Estimates for ideal, clean interfaces

## Sc3InN (111) with a MoP (10-11) overlayer
ML-estimated r²SCAN+rVV10 results
work of separation: 3.47 J/m²

## I4/mmm Pt2Si(101) on P-3m1 TiTe2(0001)
ML-estimated r²SCAN+rVV10 results
work of separation: 0.98 J/m²

## SrNb2O6 (101) with an InGaN2 (010) [wurtzite (10-10)] overlayer
ML-estimated r²SCAN+rVV10 results
work of separation: 1.59 J/m²

## Ir3Si (101) with a Mg (10-10) overlayer
ML-estimated r²SCAN+rVV10 results
work of separation: 3.46 J/m²

## Pm-3m YPt3(100) on C2/m Al2O3(100)
ML-estimated r²SCAN+rVV10 results
remark: this method failed a lab check: work of separation
work of separation: 0.86 J/m²

## Ba3SnO (100) with a LaCuO3 (01-12) overlayer
ML-estimated r²SCAN+rVV10 results
work of separation: 4.28 J/m²

## Er (0001) with a TiSi (001) overlayer
ML-estimated r²SCAN+rVV10 results
work of separation: 3.16 J/m²

## InAs (110) with a Zr5Al3C (10-11) overlayer
ML-estimated r²SCAN+rVV10 results
remark: this method failed a lab check: work of separation
work of separation: 2.03 J/m²